Estimated by a model fitted to DFT

According to ML-estimated r2SCAN+rVV10, Pm-3m TmAu(111) deposited on Pnma NiSi(001) has a work of interfacial separation of 3.09 J m-2. According to ML-estimated r2SCAN+rVV10, R-3m NiCl2(0001) deposited on I4_1/amd BaCu2O2(001) has a work of interfacial separation of 0.39 J m-2.